# Approximate values from a learned model for materials that may not exist (not simulated directly)

With ML-r²SCAN, we obtain for BaCu<sub>3</sub>In<sub>2</sub> intermetallic [Cmmm] a bulk elastic modulus of 61 GPa.
With ML-r²SCAN, we obtain for shandite Rh<sub>3</sub>Tl<sub>2</sub>S<sub>2</sub> a plasma frequency of 2.91 eV.
Calculations on Hf2Al2Sb3Te3 [P4] with ML-r²SCAN (remark: without LO-TO splitting) yield a maximum zone-center phonon frequency (no LO-TO splitting) of 292 1/cm.
With ML-HSE, we obtain for F on S's site in AsS2 [C2] (remark: further charges may be stable) a donor level (+/0) above E<sub>v</sub> of 1.14 eV.